Surrogate-model predictions

compound & functional & remark & work of separation [J m-2] \\
\hline
RbYS$_{2}$(0001) (R$\bar{3}$m) deposited on CaMg$_{2}$Sb$_{2}$(0001) (P$\bar{3}$m1) & ML-r2SCAN+rVV10 & - & 0.18 \\
Fm-3m K2S(110) on Cmc21 BaMgF4(010) & ML-r2SCAN+rVV10 & - & 0.49 \\
AuBr(001) (P4$_{2}$/ncm) deposited on SrZrO$_{3}$(100) (Pm$\bar{3}$m) & ML-r2SCAN+rVV10 & - & 0.34 \\
Hf$_{3}$AlN(001) (Cmcm) deposited on Ho$_{2}$O$_{2}$Se(0001) (P$\bar{3}$m1) & ML-r2SCAN+rVV10 & this method failed a lab check: work of separation & 2.11 \\